# Predictions of a model fitted to DFT

Fm-3m Li2Te(111) on F-43m CdS(110)
functional: ML-r2SCAN+rVV10 with HSE06 band edges
ΔE$_{v}$ (Li$_{2}$Te relative to CdS): 0.6 eV

GaTa$_{2}$F$_{11}$ (space group Ibam)
functional: ML-HSE06 hybrid DFT
predicted band gap E$_{g}$: 4.5 eV

C$_{15}$Br$_{9}$F$_{3}$O$_{2}$ (space group P2$_{1}$)
functional: ML-r2SCAN+rVV10
electron band mass: 5 m₀

orthorhombic KTm2Au3S5 (space group Cmcm, No. 63), neutral sulfur vacancy, S-rich limit
functional: ML-r2SCAN meta-GGA
energy of formation: 2.0 eV